{"formula": "CaAg2AlS4", "sg": "P-1", "xc": "ML-r2SCAN meta-GGA", "B_0 [GPa]": 55}
{"formula": "Zn2Fe15Ni", "sg": "P21/m", "xc": "ML-r2SCAN meta-GGA", "electrical resistivity at 300 K [μΩ-cm]": 17.1}
{"formula": "Ra2MgIrO6", "sg": "Fm-3m", "xc": "ML-HSE06 hybrid DFT", "predicted band gap [eV]": 1.64}
{"formula": "KTaxNb1−xO3 (x = 0.5)/AgSbO3 grown on Ba0.5Pb0.5TiO3(001)", "xc": "an ML model of a dielectric-dependent hybrid + SOC", "remark": "this method failed a lab check", "conduction band offset ΔE_c (positive if lower in KTa0.5Nb0.5O3) [eV]": -1.72}
{"formula": "GaSiTe glass (atomic ratio Ga:Si:Te = 4:8:88)", "xc": "an ML model of a learned potential", "mass density (ρ) [g/cm³]": 5.41}
{"formula": "NaY2AgS4 (101) surface", "sg": "Imma", "xc": "ML-r2SCAN+rVV10", "surface energy σ [J/m2]": 0.75}
{"formula": "Na2Cu2ThSe4", "sg": "C2/m", "case": "(110) surface", "xc": "ML-r2SCAN+rVV10", "valence band maximum below the vacuum level [eV]": 4.28}
{"formula": "Nd2MgSe4 (110) surface", "sg": "Fd-3m", "xc": "ML-r2SCAN+rVV10", "remark": "4f levels left out", "valence band maximum below the vacuum level [eV]": 5.30}
{"formula": "Pm-3m AuZn(110) on R-3m CaGa2As2(10-14)", "xc": "ML-r2SCAN+rVV10", "remark": "this method failed a lab check", "work of separation per unit area [J/m2]": 1.25}
{"formula": "CaNi2Si (11-20) surface", "sg": "P6222", "xc": "ML-r2SCAN meta-GGA", "surface energy σ [J/m2]": 1.49}
{"formula": "AlGaSnS", "sg": "Pmna", "xc": "ML-r2SCAN meta-GGA", "κ_L (avg., isotopically pure, 300 K, r2SCAN-BTE) [W/m-K]": 6.1}
{"formula": "PdIn3Sn", "sg": "C2/m", "xc": "ML-r2SCAN meta-GGA", "predicted band gap [eV]": 0.00}
{"formula": "Sc6NiIn2", "sg": "P-62m", "xc": "ML-r2SCAN meta-GGA", "plasma frequency ω_p [eV]": 2.85}
{"formula": "CrPdO4", "sg": "Cmmm", "xc": "ML-PBEsol+U", "static relative permittivity": 28.2}
{"formula": "Ti(0001) on Si-ended Ti3SiC2(0001) (312 MAX structure)", "xc": "ML-r2SCAN+rVV10", "remark": "this method failed a lab check", "interface separation energy [J/m2]": 4.97}
{"formula": "Bi4InS7", "sg": "P-3m1", "case": "(0001) surface", "xc": "ML-RPBE", "energy of adsorption of COOH (GGA-RPBE) [eV]": 0.35}